Estimated by a model fitted to DFT

formula	functional	remark	work of separation [J/m²]
Co2MnSi (111) [Fm-3m]/Pt (111) [Fm-3m] junction	ML-estimated r2SCAN+rVV10	-	4.77
Ta2N (10-10) [P-31m]/ZnSnF6 (01-12) [R-3] junction	ML-estimated r2SCAN+rVV10	this method failed a lab check: work of separation	3.15
Pm-3m ScPd3(100) on Cmcm Pd3S(001)	ML-estimated r2SCAN+rVV10	-	2.96
Pmmn TaNi3(010) on Fd-3m LaNi2(111)	ML-estimated r2SCAN+rVV10	-	3.89
ZrSi (001) [Cmcm]/W5Si3 (100) [I4/mcm] junction	ML-estimated r2SCAN+rVV10	-	2.43
TaN (10-10) [P-6m2]/Ag2F (01-11) [P-3m1] junction	ML-estimated r2SCAN+rVV10	-	1.24
TiN (100) [Fm-3m]/CaHCl (001) [P4/nmm] junction	ML-estimated r2SCAN+rVV10	this method failed a lab check: work of separation	0.38
Fm-3m Pb(100) on P4/mmm TaRu(110)	ML-estimated r2SCAN+rVV10	-	2.41
SrHg (100) [Pm-3m]/Pt (110) [Fm-3m] junction	ML-estimated r2SCAN+rVV10	-	3.76
Au (001) in contact with GaN (10−10)	ML-estimated r2SCAN+rVV10	this method failed its lab check	1.61
Ag2GeS3 (100) [Cmc21]/CaAgAs (10-10) [P-62m] junction	ML-estimated r2SCAN+rVV10	-	1.03
NbSe3 (001) [P21/m]/TiRu (110) [Pm-3m] junction	ML-estimated r2SCAN+rVV10	-	2.66
Fd-3m LaMg2(110) on Fm-3m PbS(110)	ML-estimated r2SCAN+rVV10	this method failed a lab check: work of separation	1.49
Ag(001) on YAlO3(001) (orthorhombic perovskite structure)	ML-estimated r2SCAN+rVV10	this method failed a lab check: a work of adhesion's change between two substrates	0.92
P-6m2 GaSe(0001) on Pmn21 Cu2CdGeS4(010)	ML-estimated r2SCAN+rVV10	-	0.27
Ag (111) [Fm-3m]/Ti2C (111) [Fd-3m] junction	ML-estimated r2SCAN+rVV10	-	3.27